Crystal & Functional & Remark & Static dielectric constant \\
\hline
glassy Ag7As19Sb25Se49 & ML-DFT (r2SCAN) & a learned potential made the glass & 22.5 \\
glassy Zr0.51Si0.37Ta0.07Hf0.05O2.035 & ML-DFT (r2SCAN) & a learned potential made the glass & 13.2 \\
amorphous Y66Zr20Hf8Ta6 oxide & ML-DFT (r2SCAN) & a learned potential made the glass & 20.2 \\
amorphous Ge47As9Sb17Se27 & ML-DFT (r2SCAN) & a learned potential made the glass & 24.9 \\
amorphous Ge26As15Te59 & ML-DFT (r2SCAN) & a learned potential made the glass & 23.4 \\
glassy Si0.53Al0.38Zn0.09O1.72 & ML-DFT (r2SCAN) & a learned potential made the glass & 5.74 \\
glassy Ca0.58Si0.42OxNy (N/(N+O) = 0.36) & ML-DFT (r2SCAN) & a learned potential made the glass & 12.0 \\
glassy As8Ge38S5Se49 & ML-DFT (r2SCAN) & a learned potential made the glass & 13.3 \\
glassy In5Sb9Ta20Te66 & ML-DFT (r2SCAN) & a learned potential made the glass & 26.3 \\
glassy Al0.56Y0.28B0.11Si0.05OxNy (N/(N+O) = 0.32) & ML-DFT (r2SCAN) & a learned potential made the glass & 11.8 \\
glassy B13S78Se9 & ML-DFT (r2SCAN) & a learned potential made the glass & 5.15 \\
glassy Zn0.91Si0.09O1.09 & ML-DFT (r2SCAN) & a learned potential made the glass & 11.3 \\
amorphous Hf64Zr20P16 oxide & ML-DFT (r2SCAN) & a learned potential made the glass & 16.2 \\
glassy Ta0.79Sc0.21O2.29 & ML-DFT (r2SCAN) & a learned potential made the glass & 18.8 \\
glassy Hf0.59W0.41O2.41 & ML-DFT (r2SCAN) & a learned potential made the glass & 13.8 \\
glassy Al0.45Zr0.3La0.17Hf0.08O1.69 & ML-DFT (r2SCAN) & a learned potential made the glass & 17.0 \\
glassy P0.44Bi0.31Si0.25O2.065 & ML-DFT (r2SCAN) & a learned potential made the glass & 10.1 \\
glassy Si0.36Al0.33Mg0.21Zr0.1OxNy (N/(N+O) = 0.5) & ML-DFT (r2SCAN) & a learned potential made the glass & 10.6 \\
glassy SnO2 & ML-DFT (r2SCAN) & a learned potential made the glass & 14.7 \\
glassy Hf0.8Si0.11Zr0.09OxNy (N/(N+O) = 0.22) & ML-DFT (r2SCAN) & a learned potential made the glass & 20.1 \\
amorphous Ta48C35La17 oxide & ML-DFT (r2SCAN) & a learned potential made the glass & 14.5 \\
amorphous Si49W13H22C16 at 2.000 g/cm³ & ML-DFT (r2SCAN) & a learned potential made the glass & 12.7 \\
amorphous Ga23Ge44Te33 & ML-DFT (r2SCAN) & a learned potential made the glass & 20.6 \\
glassy Al0.6Hf0.32Si0.08O1.7 & ML-DFT (r2SCAN) & a learned potential made the glass & 11.3 \\